Surrogate-model predictions

estimated HSE06 gives the C_i defect next to an extra K atom between lattice sites in zinc-blende GaAs (remark: shallow levels aren't counted) a transition level above valence band (+1/0) of 0.81 eV. surrogate HSE06 gives the 1NN complex of Sc at a site normally held by Y with Zn at a site normally held by Y in bixbyite Y2O3 a binding energy of the complex formed via Sc_Y(0) + Zn_Y(-1) → Sc_Y–Zn_Y(-1) of 0.17 eV. ML-estimated r2SCAN gives Ge in interstitial configuration [0] in rutile TiO2 a migration enthalpy of 0.84 eV. ML-predicted HSE06 predicts that Be replacing a Hf atom next to N substituting for O in monoclinic HfO2 [P21/c] (remark: shallow levels aren't counted) has a +5/+3 charge-state transition energy above the VBM of 0.5 eV. estimated HSE06 predicts that a complex of a single Mo atom replacing Al and one Sn atom in place of a host Al atom at nearest-neighbour separation in w-AlN has a binding energy (positive if they attract) (Mo_Al(+3) + Sn_Al(+1) → Mo_Al–Sn_Al(+4)) of -1.71 eV. ML-estimated HSE06 predicts that P on Sb's site next to interstitial Fe in zinc-blende GaSb [F-43m] has a binding energy when E_F lies at the conduction band's bottom of 0.12 eV. ML-HSE06 gives a vacancy of Zn next to interstitial F in zinc-blende ZnSe [F-43m] a binding energy associated with v_Zn(-1) + F_i(-1) → v_Zn–F_i(-2) of 0.15 eV. ML-HSE06 gives Se in place of one O atom paired with a H interstitial in alpha-quartz SiO2 an equilibrium binding energy at the valence band's top of -1.21 eV. estimated HSE06 predicts that a complex of a Ge atom occupying a Ga site and a Na atom at an interstitial site in wurtzite GaN has a neutral complex dissociation energy of -0.36 eV. ML-estimated HSE06 gives Mg substituting for La paired with substitutional Si on the Al sublattice in rhombohedral LaAlO3 [R-3c] a neutral-state association energy of 5.14 eV. surrogate HSE06 gives barium on the zirconium site next to nitrogen on the oxygen site in monoclinic ZrO2 (remark: shallow levels aren't counted) a (-1/-3) level measured from the valence band maximum of 2.87 eV. estimated HSE06 gives Al on La's site next to interstitial Co in hexagonal La2O3 (remark: shallow levels aren't counted) a ε(0/-1) referenced to the valence band edge of 4.61 eV. ML-HSE06 gives the F-on-O substitution immediately neighbouring the Sc-on-In substitution in c-In2O3 a binding energy (positive if they attract) (between neutral defects) of 0.12 eV. surrogate HSE06 gives an Y_Zn substitution paired with substitutional zinc on the gallium sublattice in InGaZnO4 [P2/m] (an ordered alloy) (remark: shallow levels aren't counted) a charge transition level (+1/0) below the conduction band minimum of 2.7 eV. ML-HSE06 predicts that H at an interstitial site in the first coordination shell of N at an interstitial site in beta-Si3N4 (remark: shallow levels aren't counted) has a +2/+1 ionization level above the VBM of 0.24 eV. ML-HSE06 gives Co at an interstitial site and one Bi atom in place of a host Si atom on neighbouring sites in diamond cubic Si an association energy for Bi_Si(0) + Co_i(0) → Bi_Si–Co_i(0) of 0.24 eV. surrogate r2SCAN gives migration of interstitial tantalum in SiC [P63mc] (4H, charge +4) a migration barrier of 2.19 eV. ML-HSE06 gives the K_i defect with one B atom in place of a host Ga atom as its nearest neighbour in 3C-GaP a binding energy at E_F = the conduction band's bottom of 0.03 eV. estimated HSE06 gives the Zn_Hf substitutional defect as a nearest neighbour of interstitial H in Hf0.5Zr0.5O2 in hafnia's polar orthorhombic form, with Hf and Zr in alternate (001) planes a pair binding energy (Zn_Hf(-2) + H_i(-1) → Zn_Hf–H_i(-3)) of 0.08 eV. ML-estimated HSE06 predicts that Ti on Ga's site next to Y on Ga's site in β-Ga2O3 (remark: shallow levels aren't counted) has a transition level above valence band (+1/0) of 3.62 eV. ML-predicted HSE06 gives the Se_N-Ti_B pair in zinc-blende BN an association energy for Se_N(+1) + Ti_B(0) → Se_N–Ti_B(+1) of 0.35 eV. ML-HSE06 predicts that Ag occupying one Hf site in the first coordination shell of an extra Cu atom between lattice sites in hafnon, HfSiO4 has an energy gain upon Ag_Hf(-1) + Cu_i(+2) → Ag_Hf–Cu_i(+1) of 2.23 eV. ML-estimated r2SCAN predicts that Re_Ir bound to a nearest-neighbour Ir vacancy in Ir (fcc) has a migration enthalpy of 2.54 eV. ML-r2SCAN gives the 0 state of Re_i in zinc-blende AlAs a migration energy of 1.25 eV. ML-HSE06 predicts that the Ca_Sc-N_i complex in cubic Sc2O3 [Ia-3] has a binding energy (attraction positive) for Ca_Sc(-1) + N_i(+2) → Ca_Sc–N_i(+1) of 0.97 eV. surrogate HSE06 predicts that the K interstitial and a single C atom replacing O on neighbouring sites in rutile GeO2 has a complex binding energy, C_O(+2) + K_i(+1) → C_O–K_i(+3) of -0.13 eV. ML-HSE06 gives one P atom in place of a host Si atom and the C interstitial side by side in zinc-blende SiGe (an ordered alloy) (remark: shallow levels aren't counted) a transition level above valence band (+1/0) of 0.47 eV. surrogate HSE06 predicts that Ni on Al's site next to Y on Al's site in corundum (Al2O3) has a neutral binding energy of 0.23 eV. ML-HSE06 predicts that Ga substituting for B paired with substitutional Ti on the B sublattice in c-BAs has a complex binding energy, Ga_B(0) + Ti_B(0) → Ga_B–Ti_B(0) of 0 eV. ML-estimated HSE06 predicts that the 1NN complex of Sn occupying one Zn site with the Cl_S substitutional defect in zinc-blende ZnS has a neutral binding energy of 0.69 eV. surrogate HSE06 predicts that the Mg_Zn-K_i complex in B4 ZnO has a binding energy (positive if they attract) (between neutral defects) of 0.05 eV.